Surrogate-model predictions

According to surrogate r2SCAN+rVV10, Ti(10-10) [P6<sub>3</sub>/mmc] on LaTe(100) [Fm-3m] has an interface separation energy of 2.1 J/m².
At the surrogate r2SCAN+rVV10 level, I4/mmm TaNi2(001) on I4/mmm Cs2HgO2(001) (remark: this method failed a lab check: work of separation) shows an interface separation energy of 0.6 J/m².
At the surrogate r2SCAN+rVV10 level, a film of Cu(111) on MgAl<sub>2</sub>O<sub>4</sub>(001) (remark: this method failed a lab check: a work of adhesion's change between two substrates) shows a work of interfacial separation per unit area of 0.8 J/m².
According to surrogate r2SCAN+rVV10, NbSe<sub>2</sub>(0001) [P6<sub>3</sub>/mmc] on InP(100) [F-43m] (remark: this method failed a lab check: work of separation) has an interface separation energy of 0.5 J/m².
According to surrogate r2SCAN+rVV10, I4/m Hf5Te4(110) on Fm-3m BaF2(111) (remark: this method failed a lab check: work of separation) has an interface separation energy of 0.6 J/m².
At the surrogate r2SCAN+rVV10 level, MgGeP<sub>2</sub>(110) [I-42d] on ZnGeP<sub>2</sub>(101) [I-42d] shows an interface separation energy of 1.3 J/m².
According to surrogate r2SCAN+rVV10, Pm-3m KMgF3(100) on Pm-3m SrTiO3(110) has an interface separation energy of 0.8 J/m².
At the surrogate r2SCAN+rVV10 level, Sc<sub>4</sub>C<sub>3</sub>(110) [I-43d] on LaOF(100) [P4/nmm] shows an interface separation energy of 1.8 J/m².
At the surrogate r2SCAN+rVV10 level, Fd-3m NdPt2(100) on I4/mmm NbPd3(001) shows an interface separation energy of 4.1 J/m².
At the surrogate r2SCAN+rVV10 level, P-3m1 PtS2(0001) on R-3m YOF(0001) shows an interface separation energy of 0.3 J/m².
According to surrogate r2SCAN+rVV10, Al(100) [Fm-3m] on TiTc(110) [Pm-3m] has an interface separation energy of 4.1 J/m².
According to surrogate r2SCAN+rVV10, K<sub>2</sub>Pt(111) [Fm-3m] on NaMgAs(101) [P4/nmm] has an interface separation energy of 0.7 J/m².
According to surrogate r2SCAN+rVV10, TiSb<sub>2</sub>(101) [I4/mcm] on SrBi<sub>2</sub>Ta<sub>2</sub>O<sub>9</sub>(100) [Cmc2<sub>1</sub>] (remark: this method failed a lab check: work of separation) has an interface separation energy of 1.6 J/m².
At the surrogate r2SCAN+rVV10 level, SnTe(111) [Fm-3m] on NaHoS<sub>2</sub>(0001) [R-3m] shows an interface separation energy of 0.6 J/m².
At the surrogate r2SCAN+rVV10 level, RuO<sub>2</sub>(101) [P4<sub>2</sub>/mnm] on Sr(10-11) [P6<sub>3</sub>/mmc] shows an interface separation energy of 2.9 J/m².
According to surrogate r2SCAN+rVV10, I4/m Nb21S8(100) on I4/mmm Mn2Au(001) has an interface separation energy of 3.1 J/m².
According to surrogate r2SCAN+rVV10, Fm-3m PtIn2(111) on R-3m KNdS2(10-11) (remark: this method failed a lab check: work of separation) has an interface separation energy of 0.6 J/m².
According to surrogate r2SCAN+rVV10, YSe(100) [Fm-3m] on ZrGe(001) [Pnma] has an interface separation energy of 1.6 J/m².
According to surrogate r2SCAN+rVV10, Tb<sub>2</sub>O<sub>2</sub>Te(103) [I4/mmm] on Bi<sub>2</sub>Te<sub>3</sub>(0001) [R-3m] has an interface separation energy of 0.4 J/m².
According to surrogate r2SCAN+rVV10, P4/mbm V3B2(201) on P63/mmc Ta3AlC2(0001) has an interface separation energy of 5.6 J/m².
According to surrogate r2SCAN+rVV10, Nb<sub>3</sub>Pt(110) [Pm-3n] on Sr<sub>2</sub>GeSe<sub>4</sub>(010) [Ama2] (remark: this method failed a lab check: work of separation) has an interface separation energy of 2.1 J/m².
At the surrogate r2SCAN+rVV10 level, SrF<sub>2</sub>(111) [Fm-3m] on KSmS<sub>2</sub>(0001) [R-3m] shows an interface separation energy of 0.2 J/m².
At the surrogate r2SCAN+rVV10 level, F-43m GaN(110) on Pnma ThSe2(100) shows an interface separation energy of 0.5 J/m².
At the surrogate r2SCAN+rVV10 level, MgGeAs<sub>2</sub>(001) [I-42d] on K<sub>3</sub>OI(100) [Pm-3m] shows an interface separation energy of 1.1 J/m².
According to surrogate r2SCAN+rVV10, WC(10-11) [P-6m2] on TmMg(100) [Pm-3m] has an interface separation energy of 3.6 J/m².
According to surrogate r2SCAN+rVV10, R-3m SrCN2(01-12) on R-3c LaAlO3(10-14) has an interface separation energy of 1.3 J/m².
According to surrogate r2SCAN+rVV10, CoGa(110) [Pm-3m] on PdAs<sub>2</sub>(111) [Pa-3] has an interface separation energy of 2.2 J/m².
At the surrogate r2SCAN+rVV10 level, Pm-3m Pd3Sn(100) on P63/mmc CrSb(10-10) shows an interface separation energy of 2.6 J/m².
According to surrogate r2SCAN+rVV10, RhTe(10-10) [P6<sub>3</sub>/mmc] on LaTaO<sub>4</sub>(100) [P2<sub>1</sub>/c] (remark: this method failed a lab check: work of separation) has an interface separation energy of 0.4 J/m².
According to surrogate r2SCAN+rVV10, ScRh<sub>3</sub>(110) [Pm-3m] on CuBr(100) [F-43m] (remark: this method failed a lab check: work of separation) has an interface separation energy of 1.7 J/m².
At the surrogate r2SCAN+rVV10 level, Zr<sub>2</sub>Si(001) [I4/mcm] on Co<sub>2</sub>FeGa(100) [Fm-3m] shows an interface separation energy of 4.6 J/m².
At the surrogate r2SCAN+rVV10 level, NbPd<sub>3</sub>(001) [I4/mmm] on ZrO<sub>2</sub>(001) [P4<sub>2</sub>/nmc] (remark: this method failed a lab check: work of separation) shows an interface separation energy of 2.2 J/m².